Approximate values from a learned model for real and hypothetical materials

crystal, symmetry, functional, result
tetragonal AlBHgS4, #82, ML-HSE06, electronic contribution to the dielectric constant 5.7
monoclinic As4HfO14Zr, #4, ML-HSE06, electronic contribution to the dielectric constant 2.9
tetragonal GeP32Si8Sn7Zn16, #81, ML-r2SCAN, ion-clamped dielectric constant (r²SCAN) 10
orthorhombic GaK3Sb2, #62, ML-r2SCAN, ion-clamped dielectric constant (r²SCAN) 7.3
trigonal MoO15Pb4Zr3, #163, ML-HSE06, electronic contribution to the dielectric constant 5.7
monoclinic FeNiO6Si2, #15, ML-HSE06, electronic contribution to the dielectric constant 3.2
monoclinic FeO4Ta, #13, "ML-HSE06, on the structure from r2SCAN+U", electronic contribution to the dielectric constant 5.3
K3Sc(BO3)2, P-3m1, ML-r2SCAN0, electronic contribution to the dielectric constant 2.6
orthorhombic Gd4O15Y6, #24, ML-HSE06, electronic contribution to the dielectric constant 3.6
monoclinic N4O2PbSrW2, #7, ML-r2SCANh, electronic contribution to the dielectric constant 7.9
Al6V3Te8O4, Pmmn, ML-HSE06, electronic contribution to the dielectric constant 6.4
pekovite (B2O8Si2Sr), -, ML-HSE06, electronic contribution to the dielectric constant 2.6
trigonal KLaO9ReSrTi2, #156, ML-HSE06, electronic contribution to the dielectric constant 6.3
monoclinic Ag2Al2S3Se, #5, ML-r2SCAN, electronic contribution to the dielectric constant 5.4
tetragonal HfOTe, #129, ML-r2SCAN and r2SCAN+rVV10, electronic contribution to the dielectric constant 9
monoclinic CoO2, #12, "ML-HSE06, on the structure from r2SCAN+U", optical dielectric constant ε∞ calculated with HSE06 8